ZnNiP2O7 (space group P21/c), phosphorus vacancy migration, ion charge: 2, path: the easiest by ML-HSE06 on a learned potential's paths -> diffusion energy barrier 2.21 eV
Y2CuAu3 (space group Cm), Au migration by the vacancy mechanism, path: the easiest by ML-r2SCAN on a learned potential's paths -> diffusion energy barrier 0.79 eV
In8SbAs7 (space group R3m), In migration by the interstitial mechanism, charge: 3, path: the easiest by ML-r2SCAN on a learned potential's paths -> diffusion energy barrier 0.64 eV
Y2CuGe3 (space group Pmm2), germanium vacancy migration, path: the easiest by ML-r2SCAN on a learned potential's paths -> diffusion energy barrier 0.43 eV